# Output of a DFT surrogate for known or invented materials (not simulated directly)

rhombohedral Al2O3(0001) with a ZrSi2(001) overlayer, coincidence cell 2 | ML-r²SCAN+rVV10 (remark: this method failed a lab check) | work of separation 1.17 J/m²
Zr3PdPtRh2 in Pm | ML-r²SCAN | bulk modulus 171 GPa
CaCu2O3 in I41/amd | ML-r²SCAN+U | bulk modulus 112 GPa
film of crystalline Cu3WN4 on a-HfO2 | ML-r²SCAN (remark: a learned potential made the glass) | unrelaxed work of separation 1.84 J/m²
KMgAl4H15 in Pmmn, orthorhombic | ML-r²SCAN | hole mass 1.86 m_e
amorphous SiO2/HfO2 with an oxide layer of 75% Ba and 25% P | ML-r²SCAN (remark: a learned potential made the glass; this method failed a lab check; the HfO2 is largely crystalline) | threshold shift -1.179 V
a-As19Sb19Se28Te34 | ML-r²SCAN+D3 (remark: a learned potential made the glass) | estimated gap without tail states 1.16 eV
HfMo2(100)/RbF(100) interface | ML-r²SCAN+rVV10 with HSE06 band edges (remark: this method failed a lab check) | electron barrier 0.81 eV
ZrNb2O5 in P63mc | ML-r²SCAN | estimated band gap 0.65 eV
MnRh2Ti8 in Immm, orthorhombic | ML-r²SCAN | estimated band gap 0.00 eV
SnS(100) with a Ru(10-10) overlayer | ML-r²SCAN+rVV10 (remark: this method failed a lab check) | work of separation 2.20 J/m²
Bi3NbO8 in Pc, monoclinic, (0 0 1) facet, from the bulk band edges | ML-HSE06 | ionization potential 6.85 eV
interface of KNbO3 with AgTaO3, (001) orientation, at the in-plane lattice constant of LSAT | an ML model of a dielectric-dependent hybrid+SOC (remark: this method failed a lab check) | electron barrier from the first layer into the second 0.90 eV
Hf3SiO8 in I-42m, tetragonal, Hf_i | ML-r²SCAN with HSE06 band edges (remark: further charges may be stable) | transition level above valence band (+1/0) 5.24 eV
BaMgSiSe4 in P2_1/m, monoclinic | ML-r²SCAN | bulk modulus 32.0 GPa
TlMnP3O6 in P2_1/c, monoclinic | ML-G0W0 with spin-orbit coupling | estimated band gap 5.17 eV